Surrogate-model predictions for possibly hypothetical materials (not first-principles results).

[ML-r2SCAN+rVV10 and r2SCAN] orthorhombic SiB2S4 (Cmcm): stabilisation energy of the electron polaron = 22 meV
[ML-r2SCAN meta-GGA] rhombohedral CaH2As2O7 (R3m): stabilisation energy of the electron polaron = 163 meV
[ML-r2SCAN+rVV10 and r2SCAN] triclinic ZnInGaTeS3 (P1): stabilisation energy of the electron polaron = 19 meV
[ML-r2SCAN+rVV10 and r2SCAN] hexagonal Nd3CoAlS7 (P63): stabilisation energy of the electron polaron = 73 meV
[ML-r2SCAN meta-GGA] orthorhombic Y2InSbO7 (Imma): stabilisation energy of the electron polaron = 118 meV
[ML-r2SCAN meta-GGA] NASICON-type KSn2(PO4)3: stabilisation energy of the electron polaron = 168 meV
[ML-r2SCAN meta-GGA] monoclinic Sr2Ca2HoBiSb2O12 (C2/c): stabilisation energy of the electron polaron = 157 meV
[ML-r2SCAN+rVV10 and r2SCAN] orthorhombic TlBr2 (Pnna): stabilisation energy of the electron polaron = 58 meV